However they are worded, all statements below give machine-learned estimates of the named method's results, not calculations or measurements. Some random noise has been added.

When the Pt(111)/O-ended PtCoO2(0001) (delafossite structure) interface after the addition of H impurities at 1.3e15 cm⁻² (remark: this method has passed no lab check, and failed one on pairs that react) is treated with surrogate r2SCAN+rVV10, the relaxed adhesion energy (work per area to split the interface, minimized over which surface keeps the impurity) is 0.9 J/m².
Q: What is the surrogate r2SCAN segregation energy (energy change on moving the dopant from inside the semiconductor to its most stable interface site) for a single S atom replacing Si at the interface between Ga (α-gallium) and SiGe(001) (remark: an idealized interface)? A: -1.9 eV.
Surrogate r2SCAN+rVV10 puts the relaxed separation work (lower of the values for leaving the impurity on the film or on the substrate) for the interface between Al(001) and NaF(110) (rock salt structure) containing B at 7.9 atoms per nm² (remark: this method failed a lab check: a work of adhesion's change between two substrates) at 0.57 J/m2.
The value we adopt for the surrogate r2SCAN segregation energy (final minus initial energy as the dopant leaves the semiconductor interior for the best interface site) of an interstitial Ag atom sitting between the Yb film and the SiGe(001) surface (remark: an idealized interface) is -3.7 eV.
For the complex formed when the Al interstitial joins the dopant-decorated vacancy Bi3V in germanium, the sequential binding energy (energy with which the preformed neutral cluster holds one further neutral interstitial) expected from surrogate HSE06 is 2.6 eV.
The complex binding energy (sum of the two neutral formation energies minus that of the neutral pair) that surrogate HSE06 assigns to the first-neighbour pair formed by an extra Li atom between lattice sites and Pd at a site normally held by Si in SiGe (F-43m) is 1.87 eV.
System: TiO2 (P42/mnm) containing a single Ba atom replacing Ti and Bi occupying one O site as nearest neighbours; functional: surrogate HSE06; binding energy (energy released when two neutral defects form a neutral pair): 4.66 eV.
Result for Zr(0001) on Ti-ended aluminium diboride-type TiB2(0001) with H impurities at 2.9e14 cm⁻² where the two meet (remark: this method has passed no lab check, and failed one on pairs that react), surrogate r2SCAN+rVV10 level, film-substrate work of separation (including relaxation, with the impurity remaining on the surface where it is more stable): about 3.8 J/m2.
Note on the first-neighbour pair formed by Cl substituting for S and Cu at an interstitial site in bulk 2H-MoS2: complex binding energy (sum of the two neutral formation energies minus that of the neutral pair) with surrogate HSE06 is about 0.6 eV.
With exchange and correlation described by surrogate r2SCAN, the impurity-modified work of separation for Nb(110) deposited over 7.9 Cl atoms per square nanometre on HfO2(210) (polar orthorhombic hafnia structure) (remark: not checked against measurements) is about 0.5 J/m2.
Result for Ti5Si3 (Mn5Si3 type) on Ge(001) with As substituting for Ge at the interface (remark: an idealized interface), surrogate r2SCAN level, segregation energy (minimum dopant energy over interface sites minus its energy within the semiconductor): about -1.32 eV.
Surrogate HSE06 | Cd at a site normally held by Ge and Br on the Ge sublattice side by side in SiGe, ordered as zinc blende (the real alloy is random) | neutral-pair binding energy | 1.73 eV
Surrogate r2SCAN solute segregation energy (energy with the dopant at its preferred interface site less that with it in the semiconductor) for an interstitial Zn atom at the interface between NbCrN and Si(001) (remark: an idealized interface): -2.3 eV.
In surrogate HSE06, the binding energy (cost of moving the two defects far apart, all species neutral) associated with substitutional Mg on the Si site next to interstitial F in silicon is about 2.15 eV.
Entry for one Au atom in an interstitial position immediately neighbouring Ag substituting for Si in silicon: surrogate HSE06 neutral-state binding energy = about 1.28 eV.
The surrogate r2SCAN segregation energy (dopant energy at the best interface site minus that inside the semiconductor) for Se occupying one Si site at the interface that SiGe(001) forms with CoSi2 (remark: an idealized interface) is -1.9 eV.
